Surrogate-model predictions

Task: estimate the ML-estimated HSE06 result for scandium substituting for zirconium neighboring vanadium at an interstitial site in monoclinic zirconia.
Answer: binding energy (positive if they attract) (Sc_Zr(0) + vanadium_i(+3) → Sc_Zr–vanadium_i(+3)) 0.51 eV